Estimated by a model fitted to DFT

| Formula | Method | Remark | Work of separation [J/m²] |
|---|---|---|---|
| hexagonal Hf(0001)/rhombohedral Ba$_{2}$NF(10$\bar{1}$4) interface | ML-r2SCAN+rVV10 | this method failed a lab check: work of separation | 1.68 |